crystal & space group & functional & predicted E$_{gap}$ [eV] \\
\hline
RuGa6 & Cmcm & ML-r2SCAN meta-GGA & 0.00 \\